A fitted model's guesses (not calculations).

ML-r2SCAN on a learned potential's paths run on Cs2Li2Zn2PdO6 (space group R3), Zn vacancy hopping, ion charge: 3, path: the easiest finished: barrier height for migration = 1.39 eV
ML-r2SCAN on a learned potential's paths run on Pb2TiO5 (space group Ima2), Ti migration by the vacancy mechanism, charge: 1, path: the easiest finished: barrier height for migration = 2.36 eV
ML-r2SCAN on a learned potential's paths run on Th6Zr2TiNi3O2 (space group Pc), O migration by the vacancy mechanism, path: the easiest finished: barrier height for migration = 2.24 eV
ML-r2SCAN on a learned potential's paths run on Ni3Ge (space group P6_3/mmc), migration of the Ni interstitial, path: the easiest finished: barrier height for migration = 0.42 eV